Estimated by a model fitted to DFT

estimated r2SCAN+rVV10 gives trigonal Tm2O2S(0001) with a hexagonal Ru(10-10) overlayer (remark: this method failed a lab check: work of separation) an interface separation energy of 1.9 J/m2. estimated r2SCAN+rVV10 gives orthorhombic ScAlN2(010) [wurtzite (10-10)] with a cubic PdGa(100) overlayer (remark: this method failed a lab check: work of separation) an interface separation energy of 2.3 J/m2. estimated r2SCAN+rVV10 gives Cmcm ZrSi(010) on Im-3m Na(100) an interface separation energy of 0.96 J/m2. estimated r2SCAN+rVV10 gives Pm-3m ScRh3(110) on I-42m Cu2ZnGeS4(110) (remark: this method failed a lab check: work of separation) an interface separation energy of 2.81 J/m2. estimated r2SCAN+rVV10 gives rhombohedral NaYS2(0001) with a trigonal BaMg2As2(0001) overlayer an interface separation energy of 0.47 J/m2. estimated r2SCAN+rVV10 predicts that orthorhombic Nd2S3(101) with a cubic PaIr3(110) overlayer (remark: this method failed a lab check: work of separation) has an interface separation energy of 2.15 J/m2. estimated r2SCAN+rVV10 predicts that trigonal BaMg2Sb2(0001) with a rhombohedral Ca2PI(0001) overlayer has an interface separation energy of 0.2 J/m2. estimated r2SCAN+rVV10 predicts that orthorhombic CaBr2(010) with a tetragonal RuO2(100) overlayer (remark: this method failed a lab check: work of separation) has an interface separation energy of 0.64 J/m2.